Machine-learning estimates, not calculations

| Formula | Method | Remark | Work per unit area to separate the interface into two free surfaces [J m⁻²] |
|---|---|---|---|
| MgCu2-type YNi2(100)/loellingite FeAs2(010) interface | ML-r²SCAN+rVV10 | this method failed a lab check: work of separation | 3.18 |
| rhombohedral YOF(0001)/scheelite-type CaZnF4(101) interface | ML-r²SCAN+rVV10 | - | 0.67 |
| GdFeO3-type SrRuO3(010)/monoclinic XeF4(10-2) interface | ML-r²SCAN+rVV10 | this method failed a lab check: work of separation | 1.87 |
| Fd-3m LaNi2(110) on P63/mmc Cd(0001) | ML-r²SCAN+rVV10 | - | 2.01 |